Read every value below as a machine-learned estimate of what the stated method would give, not as a calculation or measurement. Some random noise has been added.

For the best-site segregation energy (interface minus semiconductor interior) of substitutional Sn on the Si site where amorphous Tb2O3 meets Si(001) (remark: an idealized interface; a learned potential made the glass), ML-r2SCAN yields 0.2 eV.
The ML-r2SCAN result for the work of separation (relaxed, with the impurity staying on whichever surface gives the lower energy) of Al(001) in contact with rock salt-type LiF(001) across an interface containing 12.7 C atoms per square nanometre (remark: not checked against measurements) is 0.3 J/m².
For the defect-pair binding energy for H on the O sublattice paired with substitutional As on the O site at nearest-neighbour distance in Ga2O3 (remark: all defects neutral), the ML-HSE06 value is -0.40 eV.
For the defect-defect binding energy of an interstitial H atom and the Bi-on-O substitution on neighbouring sites in rock-salt MgO (remark: all defects neutral), ML-HSE06 yields 4.5 eV.
ML-HSE06 predicts the full dissociation energy (cost of separating the cluster into a vacancy and individual dopants, all neutral) for a dopant-vacancy complex of composition MgSeV in Ge to be 4.4 eV.
